# Estimates from a network trained on simulations (not calculations)

Formula & Functional & Remark & Hole barrier from the first layer into the second [eV] \\
\hline
interface of β-Al₀.₅In₀.₅GaO₃ with β-AlIn₀.₅Ga₀.₅O₃, coherently strained to (010)-oriented β-Al₀.₂₅In₀.₂₅Ga₁.₅O₃ & an ML model of a dielectric-dependent hybrid + spin-orbit coupling & this method failed a lab check & 0.25 \\
interface of AgNbO₃ with SrHfO₃, coherently strained to (001)-oriented K₀.₅Ag₀.₅NbO₃ & an ML model of a dielectric-dependent hybrid + spin-orbit coupling & this method failed a lab check & 1.19 \\